Surrogate-model predictions

ML-HSE06 gives Te_O-Ni_i in monoclinic hafnium dioxide in P2_1/c, No. 14 (remark: shallow levels aren't counted) a (8+/6+) transition level above the valence band of 0.52 eV.